# ML estimates (not simulated directly)

Calculations on KBaMnO4 (I4mm) with ML-r2SCAN yield an effective mass (holes) of 5.3 m₀.
With ML-HSE06, we obtain for CaPdO3 (Cmcm) a high-frequency dielectric constant of 6.75.
With ML-r2SCAN, we obtain for AgCrSnS4 (#74) an electronic dielectric permittivity εel (r2SCAN meta-GGA) of 8.7.
With ML-r2SCAN, we obtain for La2IrAg (#11) a plasma frequency of 3.63 eV.
Calculations on I41/amd SrCu2O2(100) on P63/mmc InGaO3(0001) with ML-r²SCAN+rVV10 (remark: this method failed a lab check) yield an interface separation energy of 1.22 J/m².
Calculations on Be3Hf deposited on Al2O3 with ML-r2SCAN (remark: a learned potential made the glass) yield a work of adhesion Wad for rigid separation of 3.06 J/m².
Calculations on ScV3O9 (#15) with ML-r2SCAN yield an ε(0) of 10.7.
With ML-r2SCAN, we obtain for the (01-1) surface of SrS2O7 (P-1) (from the bulk band edges) an ionization potential (IP) of 8.68 eV.
Calculations on non-crystalline Ge46Ga8As11S23Te12 with an ML model of a learned potential yield a ρ_mass of 4.50 g/cm^3.
With ML-r²SCAN with HSE06's shift, we obtain for non-crystalline 70.6SiO2-7B2O3-11.8SrO-10.7MgO (mol%) (remark: a learned potential made the glass; this method failed a lab check) an estimated Tauc gap of 6.81 eV.
With ML-r²SCAN with HSE06's shift, we obtain for non-crystalline Si0.62Hf0.38O0.762N0.825 (remark: a learned potential made the glass; this method failed a lab check) an estimated Tauc gap of 3.98 eV.
Calculations on Ag4MgBeSi2Se8 (P-4) with ML-r²SCAN and r²SCAN+rVV10 yield an ε(0) of 8.9.
Calculations on V3ZnC2 (#194) with ML-r2SCAN yield an intrinsic resistivity at 300 K of 43.5 μΩ cm.
With an ML model of the study of adsorption in HSE06 (starting from r²SCAN's structures), we obtain for the La3MnN5(001) surface (#140) an E_ads of CO (HSE06) of -1.57 eV.
Calculations on In0.1875Al0.6875Ga0.125N/Cd0.125Zn0.875O on ZnO(0001) with ML-HSE06 + spin-orbit coupling (remark: this method failed a lab check) yield a band offset VBM(In0.1875Al0.6875Ga0.125N) − VBM(Cd0.125Zn0.875O) of -0.38 eV.
Calculations on TiPdPtGa (#121) with ML-r2SCAN yield an elastic shear modulus of 46.7 GPa.
Calculations on non-crystalline Si0.91La0.04Y0.03B0.02O0.782N0.782 with ML-r2SCAN (remark: a learned potential made the glass) yield a static k value of 7.40.
With ML-r²SCAN+rVV10 with HSE06 band edges, we obtain for Pb(001) in contact with KBr(001) (rock salt type) an n-type barrier height of 2.53 eV.
Calculations on BiW2S4Cl2F (#1) with ML-r2SCAN yield a high-frequency dielectric constant of 6.94.
Calculations on Ce3Nd3Mn2Ga2S14 (P63) with ML-r2SCAN yield an effective mass (holes) of 21.3 m₀.
Calculations on Tl7AgSn8P8O47 (#149) with ML-r2SCAN yield an estimated energy gap of 0.72 eV.
Calculations on monolayer HfSe2 on ZrSiSe with ML-r²SCAN+rVV10 with HSE06 band edges (remark: this method failed a lab check) yield an n-type barrier height of 0.31 eV.
With ML-r²SCAN+rVV10, we obtain for bilayer MgLu2Te4 (remark: this method failed a lab check) a separation work of 0.278 J/m².
With ML-r²SCAN with HSE06 band edges, we obtain for a NbO/Si(110) Schottky contact (remark: this method failed a lab check) an n-type barrier height of 0.42 eV.